Estimates for ideal, clean interfaces

P63/mmc NiAs(10-10) on P3121 GaAsO4(01-12) was studied in surrogate r2SCAN+rVV10 (remark: this method failed a lab check: work of separation), where its ideal work of separation (W_sep) equals 0.6 J/m^2. a ScRh3(110)/cubic Pr2O3(110) junction was studied in surrogate r2SCAN+rVV10 (remark: this method failed a lab check: work of separation), where its ideal work of separation (W_sep) equals 2.2 J/m^2. a Ni3Si(110)/tetragonal BaTiO3(110) junction was studied in surrogate r2SCAN+rVV10 (remark: this method failed a lab check: work of separation), where its ideal work of separation (W_sep) equals 1.6 J/m^2. Within surrogate r2SCAN+rVV10, Fm-3m Pt(100) on Fm-3m RbCl(110) (remark: this method failed a lab check: work of separation) is found to have an ideal work of separation (W_sep) of 0.6 J/m^2. Within surrogate r2SCAN+rVV10, the La(111)/YB6(111) interface (remark: this method has passed no lab check, and failed one on pairs that react) is found to have a separation work of 2.1 J/m^2. Within surrogate r2SCAN+rVV10, Im-3m Nb(100) on Fm-3m Rb2O(111) (remark: this method failed a lab check: work of separation) is found to have an ideal work of separation (W_sep) of 0.4 J/m^2. a NbRh3(110)/Sr2GeSe4(100) junction was studied in surrogate r2SCAN+rVV10 (remark: this method failed a lab check: work of separation), where its ideal work of separation (W_sep) equals 1.6 J/m^2. Within surrogate r2SCAN+rVV10, Pa-3 PtP2(110) on P42/mnm SnO2(100) is found to have an ideal work of separation (W_sep) of 1.5 J/m^2. Fd-3m YRh2(100) on I4/mmm MoSi2(110) was studied in surrogate r2SCAN+rVV10, where its ideal work of separation (W_sep) equals 3.6 J/m^2. Within surrogate r2SCAN+rVV10, a Cd(0001)/hexagonal MoTe2(0001) junction (remark: this method failed a lab check: work of separation) is found to have an ideal work of separation (W_sep) of 0.5 J/m^2. a Cu3Au(100)/Ti5Se4(110) junction was studied in surrogate r2SCAN+rVV10, where its ideal work of separation (W_sep) equals 1.6 J/m^2. Pm-3m YbHg(100) on P-4m2 InGaAs2(001) [zincblende (100)] was studied in surrogate r2SCAN+rVV10 (remark: this method failed a lab check: work of separation), where its ideal work of separation (W_sep) equals 2.1 J/m^2.